Rough figures, taken from calculations and perturbed at random

crystal  space group  case  functional  remark  result
zinc-blende AlAs  -  complex of the Al vacancy and a H atom at an interstitial site  approximate HSE06  v_Al–H_i can rearrange into a lower defect  ε(0/-1) above the valence band maximum 0.91 eV
monoclinic HfO2  -  indium replacing a hafnium atom next to niobium at a hafnium site  approximate HSE06  -  transition level above valence band (0/-1) 4.05 eV
silicon  -  nearest-neighbor pair of a missing Si atom and S replacing a Si atom  approximate HSE06  at or just beyond a band edge in HSE06  +2/+1 level, VBM-referenced 0.28 eV
In0.5Ga0.5As, with In and Ga in alternate (001) planes (the real alloy is mostly random)  -  single Te atom replacing As and a vacancy on the In sublattice side by side  approximate HSE06  -  transition level for 0/-1 relative to the VBM 0.09 eV
β-Si3N4  P63/m  complex of the O-on-N substitution and substitutional C on the N site at nearest-neighbour separation  approximate HSE06  -  ε(+1/0) above the valence band maximum 2.04 eV
wurtzite AlN  P63mc  V_Al vacancy beside Ga at an Al site  approximate HSE06  Ga_Al–v_Al can rearrange into a lower defect  (0/-1) level measured from the valence band maximum 2.16 eV
α-Al2O3  -  Mg occupying one Al site next to the La-on-Al substitution  approximate HSE06  the host may rearrange around La_Al–Mg_Al(+1)  transition level above valence band (+1/0) 0.07 eV
monoclinic ZrO2  P21/c  Ca substituting for Zr and one N atom in place of a host O atom side by side  approximate HSE06  the host may rearrange around Ca_Zr–N_O(0)  transition level above valence band (+1/0) 2 eV
2H-MoS2  -  Cl on S's site next to Nb on Mo's site  approximate HSE06  -  transition level above valence band (0/-1) 1.57 eV
Hf0.5Zr0.5O2 in hafnia's polar orthorhombic form, with Hf and Zr in alternate (001) planes  -  La-on-Hf substitution immediately neighbouring one Mg atom in place of a host Hf atom  approximate HSE06  the host may rearrange around La_Hf–Mg_Hf(+2); the host may rearrange around La_Hf–Mg_Hf(+1)  ε(+2/+1) above the valence band maximum 0.31 eV
zircon (ZrSiO4)  -  1NN complex of Al at a site normally held by Si with Y occupying one Zr site  approximate HSE06  -  thermodynamic -1/-2 level above the valence band 1.15 eV
cubic Y2O3  Ia-3  Al_Y-Si_Y pair  approximate HSE06  the host may rearrange around Al_Y–Si_Y(+3)  energy of the +3/+2 transition above the valence band top 0.25 eV